# Machine-learning estimates for materials that may not exist

Within ML-r2SCAN+rVV10, monoclinic CuH2S2O6 in #14 is found to have a maximum ωLO(Γ) of 3243 cm^-1.